Surrogate-model predictions for materials that may not exist.

Crystal	Theory	Grain boundary segregation free energy [eV]
Si in hcp Co at 500 K	ML-r2SCAN meta-GGA	-0.27
Nb in hcp Co at 800 K	ML-r2SCAN meta-GGA	-0.48